glassy germanium-arsenic-tellurium-selenium (14 at.% Ge, 35 at.% As, 14 at.% Te and 37 at.% Se); ML-HSE06 (remark: a learned potential made the glass); estimated E_gap (excl. tail states): 1.86 eV
anatase-type TiO2 (101) with an Os (0001) overlayer; ML-r2SCAN+rVV10 with HSE06 band edges; electron Schottky barrier: 0.32 eV
Fd-3m LaPt2(110) on Pm-3m PrB6(111); ML-r2SCAN+rVV10 (remark: this method failed a lab check); separation work: 2.26 J m-2
Cs3 Ge2 Na1 Zn2 [Pm, no. 6]; ML-r2SCAN; hole effective mass m_p*: 1.42 m0
Ba1 Ga2 N2 [P21/c, no. 14]; ML-r2SCAN+rVV10; modulus of rigidity: 41.1 GPa
Rb3AsS3 [P213], As vacancy; ML-r2SCAN+rVV10 with HSE06 band edges (remark: further charges may be stable); (+/0) charge transition level above the VBM: 1.26 eV
ML SnS on a Ni (100) electrode; ML-r2SCAN+rVV10 with HSE06 band edges (remark: this method failed a lab check); electron Schottky barrier: 0.69 eV
Co6 Hf3 Ir1 [P6/mmm, no. 191]; ML-r2SCAN (remark: without LO-TO splitting); ω_max(Γ): 337 1/cm
Ca2AsBr [R-3m]; ML-r2SCAN+rVV10 (remark: without LO-TO splitting); ω_max(Γ): 243 1/cm
Pd6Ag3Te [P2/m]; ML-r2SCAN; bare plasma frequency ω_pl: 3.83 eV
Ca1 Cu3 [Cmcm, no. 63], Cu vacancy diffusion, path: the easiest; ML-r2SCAN on a learned potential's paths; migration barrier: 0.53 eV
Au1 Cr3 Cu2 Ir18 [Cmcm, no. 63]; ML-r2SCAN; bare plasma frequency ω_pl: 4.02 eV
Ca3 Hg3 Mo2 O12 [R3, no. 146]; ML-r2SCAN; electron band mass: 0.96 m0
Be1 Hg1 Mg1 Se2 Sn1 [Pmm2, no. 25]; ML-HSE06; estimated energy band gap: 0.00 eV
Bi2 Ca4 In1 O12 Sc1 [P-1, no. 2]; ML-HSE06; estimated energy band gap: 3.13 eV
Al7 Co9 [Pm-3m, no. 221]; ML-r2SCAN; electron-phonon resistivity at 300 K: 7.2 μΩ-cm
F18 Mg1 Ra6 Sr2 [Pmmm, no. 47]; ML-r2SCAN; static dielectric constant: 9.9
ML BiOBr on a NiTe2 electrode; ML-r2SCAN+rVV10 with HSE06 band edges (remark: this method failed a lab check); electron Schottky barrier: -0.15 eV
amorphous La0.9Tb0.1O1.09N0.27 on 4H-SiC; ML-r2SCAN with hybrid band edges (remark: a learned potential made the glass; this method failed a lab check; 4f levels left out); electron barrier from 4H-SiC into La0.9Tb0.1O1.09N0.27: -0.27 eV
B4 Co7 Zn1 [Pmm2, no. 25]; ML-r2SCAN; modulus of rigidity: 122 GPa
Ga1 Se2 [P1, no. 1], substitutional N impurity at the Se site (N_Se), under the most favorable growth conditions for the defect; ML-r2SCAN+rVV10 with HSE06 band edges (remark: further charges may be stable); energy of defect formation with the Fermi level at the gap centre: 2.54 eV
La2 O13 Ti5 [C2, no. 5], Ti_i diffusion, ion charge: 2, path: the easiest; ML-r2SCAN on a learned potential's paths; migration barrier: 1.79 eV
C19H12CrBr4O4 [Cc]; ML-r2SCAN+rVV10; modulus of rigidity: 4.81 GPa
Y0.8Hf0.2O1.6 in contact with ML MoS2; ML-r2SCAN with hybrid band edges (remark: a learned potential made the glass; this method failed a lab check); electron barrier from MoS2 into Y0.8Hf0.2O1.6: 3.40 eV
Th3Pt2Sn4 [C2/m], (001) surface; ML-r2SCAN; surface energy: 0.93 J m-2
Mn1 Zr2(10-10) surface [P-31m, no. 162]; ML-r2SCAN; surface energy: 1.78 J m-2
Rh1 Sb1 Se4 [C2/m, no. 12], Sb vacancy (V_Sb); ML-r2SCAN+rVV10 with HSE06 band edges (remark: further charges may be stable); (0/-) charge transition level above the VBM: 0.39 eV
Ca1 Ga3 Ge6 La4 Pd14 [Immm, no. 71]; ML-r2SCAN; estimated energy band gap: 0.00 eV
Nb1 S12 Zr6 [R-3, no. 148]; ML-r2SCAN; bulk modulus B_0: 64 GPa
Ca1 S2 Zn1 [Cmc21, no. 36], Ca on the S site (Ca_S); ML-DD-RSH-CAM (remark: further charges may be stable); (0/-) charge transition level above the VBM: 3.46 eV
Ge/Ge0.34375Si0.65625 interface (substrate: GaAs(001)); ML-HSE06 with spin–orbit coupling (remark: this method failed a lab check); electron barrier from Ge into Si0.65625Ge0.34375: -0.42 eV
Au1 Co2 Cu1 Zr8 [C222, no. 21]; ML-r2SCAN; bulk modulus B_0: 116 GPa